Approximate values from a learned model for materials that may not exist (not simulated directly).

ML-HSE06 run on Ga3YO6 in P-1, no. 2, point defect Y(i) (remark: further charges may be stable) finished: (+/0) defect level above the top of the valence band = 4.64 eV
ML-r2SCAN run on film of TiAl on Ga2AsSb(110) finished: interfacial energy per unit area (γ_int) = 0.52 J/m²
ML-r²SCAN+rVV10 with HSE06 band edges run on P6422 TaSi2(0001) deposited on F-43m HfPdSn(100) (remark: this method failed a lab check) finished: n-type Schottky barrier = 0.22 eV
ML-r²SCAN with HSE06 band edges run on film of ScIn3 on Si(001), with C segregation (remark: this method failed a lab check) finished: n-type Schottky barrier = 0.15 eV
ML-r2SCAN run on Bi3Te4 in C2/m finished: E_form = -0.17 eV per atom
ML-r2SCAN run on Fe2Sc8Mg2Si3O4 in R-3m, no. 166 finished: plasma energy = 1.56 eV
ML-r2SCAN run on film of NiSi on InGaP2(110) finished: interfacial energy per unit area (γ_int) = 1.20 J/m²
ML-r2SCAN run on MnCoSe4 in P2/m, no. 10, (10-1) slab finished: E_vac − E_F = 5.58 eV
ML-r2SCAN run on amorphous SiO2/HfO2 with an oxide layer of 75% Ce and 25% Te (remark: a learned potential made the glass; this method failed a lab check; the HfO2 is largely crystalline) finished: threshold voltage shift = -0.560 V
ML-r²SCAN+rVV10 with HSE06 band edges run on ML α-In2Se3 (octahedral In down) supported on Sn(100) (remark: this method failed a lab check) finished: n-type Schottky barrier = -0.46 eV
ML-r²SCAN+D4 run on ClGe16F31 in P1, no. 1 finished: modulus of rigidity = 9.5 GPa
ML-r2SCAN run on CaRhIrO6 in P-31c finished: estimated VBM–CBM gap = 0.00 eV
ML-HSE06 run on K2Ge2O5 in Cc, no. 9 finished: estimated VBM–CBM gap = 5.04 eV
ML-r²SCAN with HSE06 band edges run on Zr3HfO8 in P1, no. 1, point defect Al(Zr) (remark: further charges may be stable) finished: (0/−) defect level above the top of the valence band = 1.09 eV
ML-r2SCAN run on SrHf2ZrN4 in P2/m finished: E_form = -1.74 eV per atom
ML-r²SCAN+rVV10 run on Pd3As2S8 in P-3m1, no. 164 finished: E_form = -0.25 eV per atom
ML-r²SCAN+rVV10 run on Cu2Tl6Br2O3 in Pmmn, no. 59 finished: estimated VBM–CBM gap = 0.69 eV
ML-r2SCAN run on AcP5O14 in P21/c finished: hole mass = 20.1 m0
ML-r²SCAN+rVV10 with HSE06 band edges run on CdN2S2 in C2/m, no. 12, point defect Se(N) (remark: further charges may be stable) finished: (+/0) defect level above the top of the valence band = 1.49 eV
ML-r²SCAN with HSE06's shift run on glassy (WO3)0.57(ZrO2)0.23(BaO)0.2 (remark: a learned potential made the glass; this method failed a lab check) finished: estimated Tauc gap energy E_T = 4.39 eV
ML-r²SCAN+rVV10 run on Pnma SrTa2O6(100)/P4/nmm SmSF(001) stack (remark: this method failed a lab check) finished: work of separation per unit area = 1.10 J/m²
ML-r2SCAN run on film of ScGe on AlGaAs2(110) finished: interfacial energy per unit area (γ_int) = -0.09 J/m²
ML-HSE06 run on NaLiAgBiCl6 in P-1 finished: electronic part of the relative permittivity (ε_el) = 3.39
ML-r2SCAN run on Pd4Ti12Th6Nd3C2 in I-4m2, no. 119 finished: modulus of rigidity = 35.3 GPa